# Approximate values from a learned model (not simulated directly)

ScTa5C5 (C2/m) / ML-r²SCAN / transverse contraction ratio 0.232
Mn2NbV3Fe2Si4 (No. 13) / ML-r²SCAN / atomization energy per atom 5.04 eV/atom
CaCdCl4 (No. 12) / ML-r2SCAN+rVV10 / atomisation energy per atom including spin-orbit effects 3.51 eV/atom
Ba3Ga8 (No. 71) / ML-r²SCAN / imaginary dielectric function ε_2 (interband only) at 1 eV 22.0
α-Ti2Se(100)/cubic cadmium selenide (110) / ML-r2SCAN+rVV10 with HSE06 band edges (remark: this method failed a lab check) / p-type barrier height 1.73 eV
NiCoVO5 (C2/c) / ML-r2SCAN+U and HSE06 / max. polar LO freq. 908 1/cm
AgReO2F4 (P2) / ML-r2SCAN with spin–orbit coupling / r2SCAN gap with SOC 1.93 eV
Ta4ZnMo2Pd2 (No. 166) / ML-r²SCAN / σ_abs/V for a small spherical nanoparticle in water at λ = 400–700 nm 9.7 μm²/μm³